Ba3SnGeCO9 (Fm-3m, #225) by ML-PBE0 => static relative permittivity 17.5
InAlP (56.25% In)/InGaAs (25% In) heterojunction on In0.3125Ga0.6875P(110) by ML-HSE06 + spin-orbit coupling (remark: this method failed a lab check) => VBO (In0.5625Al0.4375P relative to In0.25Ga0.75As) -0.82 eV